Estimates, from a fitted model

compound | ML-estimated E_g [eV]
Cs3PSe3S 2.79
MnAl3Ag3Te7 2.00
ordered Rb1.5K0.5MoO4 (#164) 4.81
FeZn0.2Mg0.8O2 2.74
EuHoAgS3 2.01
LaSeAs 0.77
Cs3InCl6 4.89
DyMgFeO4 2.21
Cd0.9Fe0.1S 2.36
Al0.39In0.61P 2.25
Li6YN2Cl3 (#2) 3.14
BaTi0.95Mn0.05O3 3.04
Sr2ZrIrO6 0.86
CeAsS3 1.83
Rb2ZrPt3S6 1.46
C17H17S2 3.82